Values estimated by a neural network for real and hypothetical materials (not first-principles results).

an amorphous SiO<sub>2</sub>/HfO<sub>2</sub> gate stack with 75% Dy–25% B oxide dipole layer was studied in ML-r²SCAN (remark: a learned potential made the glass; this method failed a lab check; the HfO2 is largely crystalline), where its ΔV<sub>T</sub> equals -0.31 V. Na<sub>3</sub>OCl (100) with an Ir<sub>3</sub>Si<sub>4</sub> (100) overlayer was studied in ML-r²SCAN+rVV10 with HSE06 band edges (remark: this method failed a lab check), where its n-type barrier height equals 0.2 eV.